Calculated results with some random noise added

formula & system & functional & remark & result \\
\hline
theta-Al2O3 & Hf_Al substitutional defect and a single Al vacancy on neighbouring sites & approximate HSE06 & at or just beyond a band edge in HSE06 & (-2/-3) level measured from the valence band maximum 6.61 eV \\
monoclinic HfO2 & complex of N at an O site and interstitial Cu & approximate HSE06 & - & position of the +4/+2 level above the VBM 0.78 eV \\